A fitted model's guesses for possibly hypothetical materials (not calculations)

* rhombohedral Ca₉ZnRe₂N₁₀ [R-3c, No. 167]: ML-r²SCAN static dielectric constant 16
* rhombohedral MgAl₃ZrN₅ [R3m, No. 160]: ML-r2SCAN and HSE06 static dielectric constant 14
* orthorhombic ScAl₂F₉ [Fdd2, No. 43]: ML-r²SCAN static dielectric constant 5.6
* triclinic Na₂Al₇AgBi₃P₁₁ [P1, No. 1]: ML-r2SCANh static dielectric constant 14
* monoclinic Li₅TaO₅ [C2/c, No. 15]: ML-r²SCAN static dielectric constant 13
* tetragonal Ta₉NbO₂₅ [I-4, No. 82]: ML-r²SCAN static dielectric constant 38
* monoclinic Li₂Pr₃AuN₂F₉ [P2₁/c, No. 14]: ML-r2SCANh static dielectric constant 11
* tetragonal LiMgGaP₂ [I-4, No. 82]: ML-r²SCAN static dielectric constant 12